GaAs/Ga0.5625In0.4375As grown on InP(001) was studied in ML-HSE06+SOC (remark: this method failed a lab check), where its hole barrier from the first layer into the second equals 0.15 eV. Al0.875Ga0.125As0.25P0.6875Sb0.0625/In0.0625Al0.125Ga0.8125As grown on GaAs(001) was studied in ML-HSE06+SOC (remark: this method failed a lab check), where its hole barrier from the first layer into the second equals -0.51 eV. In0.25Ga0.75As0.0625Sb0.9375/In0.8125Ga0.1875P0.6875Sb0.3125 grown on In0.75Ga0.25As(110) was studied in ML-HSE06+SOC (remark: this method failed a lab check), where its hole barrier from the first layer into the second equals 0.68 eV. Ga0.125In0.875As/AlSb0.25As0.75 grown on GaAs(001) was studied in ML-HSE06+SOC (remark: this method failed a lab check), where its hole barrier from the first layer into the second equals 0.35 eV. Within ML-HSE06+SOC, GaAs/In0.4375Ga0.5625As0.8125P0.1875 grown on Ge(110) (remark: this method failed a lab check) is found to have a hole barrier from the first layer into the second of -0.10 eV. Within ML-HSE06+SOC, AlSb0.3125As0.6875/In0.625Ga0.375As0.875P0.125 grown on In0.6875Ga0.3125As(001) (remark: this method failed a lab check) is found to have a hole barrier from the first layer into the second of -0.06 eV. InSb/AlP0.125As0.875 grown on GaAs(110) was studied in ML-HSE06+SOC (remark: this method failed a lab check), where its hole barrier from the first layer into the second equals 2.08 eV. Within ML-HSE06+SOC, Ga0.125In0.875As/Al0.0625Ga0.9375As0.4375Sb0.5625 grown on InP(110) (remark: this method failed a lab check) is found to have a hole barrier from the first layer into the second of -0.27 eV. Within ML-HSE06+SOC, Mg0.6875Zn0.3125Te/In0.625Al0.1875Ga0.1875As0.75Sb0.25 grown on MgTe(001) (remark: this method failed a lab check) is found to have a hole barrier from the first layer into the second of -0.92 eV. In0.375Al0.3125Ga0.3125As/MgSe on InP(110) was studied in ML-HSE06+SOC (remark: this method failed a lab check), where its hole barrier from the first layer into the second equals 1.84 eV. Within ML-HSE06+SOC, In0.6875Ga0.3125As0.5P0.5/Mg0.8125Zn0.1875Se grown on ZnTe(110) (remark: this method failed a lab check) is found to have a hole barrier from the first layer into the second of 1.44 eV. Within ML-HSE06+SOC, GaSb0.75As0.25/Al0.5625In0.4375As grown on ZnTe(001) (remark: this method failed a lab check) is found to have a hole barrier from the first layer into the second of 0.70 eV. AlSb/In0.125Al0.875As0.1875Sb0.8125 on In0.125Al0.875Sb(001) was studied in ML-HSE06+SOC (remark: this method failed a lab check), where its hole barrier from the first layer into the second equals -0.02 eV. Ge/Hg0.25Zn0.5Cd0.25S grown on Ge(001) was studied in ML-HSE06+SOC (remark: this method failed a lab check), where its hole barrier from the first layer into the second equals 1.64 eV. Within ML-HSE06+SOC, GaP/Al0.6875In0.3125As grown on GaAs0.4375Sb0.5625(110) (remark: this method failed a lab check) is found to have a hole barrier from the first layer into the second of 0.18 eV. AlP0.8125As0.1875/In0.125Al0.3125Ga0.5625As0.8125P0.1875 grown on In0.25Ga0.75As(001) was studied in ML-HSE06+SOC (remark: this method failed a lab check), where its hole barrier from the first layer into the second equals -0.53 eV.